Rough figures, taken from calculations and perturbed at random.

According to approximate HSE06 with spin–orbit coupling, the CBM of In0.125Al0.875As0.5625Sb0.4375 relative to In0.75Ga0.25As for the interface of InxGa1−xAs (x = 0.75) with In0.125Al0.875As0.5625Sb0.4375, pseudomorphic on Al0.5Ga0.5Sb(001) equals about 1.17 eV.
Based on approximate HSE06 with spin–orbit coupling, the VBM of Al0.875Ga0.125Sb relative to In0.6875Ga0.3125As0.4375Sb0.5625 for the interface of AlxGa1−xSb (x = 0.875) with In0.6875Ga0.3125As0.4375Sb0.5625, pseudomorphic on GaSb(001) is estimated at -0.29 eV.
Approximate HSE06 hybrid DFT E_bind (neutral pair from neutral constituents, > 0 is attractive) for N on S's site next to Re on Mo's site in 2H-MoS2 (P63/mmc) (remark: the donor level of Re_Mo is probably too deep): 1.17 eV.
Modelling the Na interstitial at the interface between Si0.5Ge0.5 and the Si(110) substrate (1.19×10¹⁴ cm⁻²) (remark: the alloy is an ordered stand-in) with approximate HSE06 hybrid DFT, one finds that the partition energy ΔE_part (Si0.5Ge0.5 − Si) is -0.22 eV.
This section concerns lead occupying Ge or Si lattice sites at the interface of germanium on (110)-oriented silicon (1.59×10¹⁴ cm⁻²), whose E(impurity in Ge) − E(impurity in Si) in approximate r2SCAN meta-GGA is 0.0 eV.
Checked the approximate r2SCAN+rVV10 with HSE06 band edges VBM of InSe relative to CF for a bilayer with CF on top of InSe (remark: this method failed a lab check: barrier for holes) and got about 2.64 eV.
Note on diffusion of the W_{Ti}-v_{Ti} complex in titanium (Ti) (No. 194, hcp): E_bind of the vacancy-impurity complex (attractive if > 0) with approximate r2SCAN meta-GGA is about 0.15 eV.
The segregation energy ΔE_seg vs. bulk obtained with approximate r2SCAN (VASP, relaxed) for Al_Ge on the film side of the a-Ti0.33(Si,Ge)0.67/Si0.5Ge0.5 contact (sample 4, site 4, neighbors: 2 Ti + 3 Ge + 1 Si) is about -0.72 eV.
Our approximate dielectric-dependent hybrid with spin–orbit coupling estimate of the CBM of La0.5Y0.5ScO3 relative to YGa0.75Lu0.25O3 for YGa0.75Lu0.25O3/La0.5Y0.5ScO3 on SrTiO3(001) (remark: this method failed a lab check: barrier for electrons) is 0.19 eV.
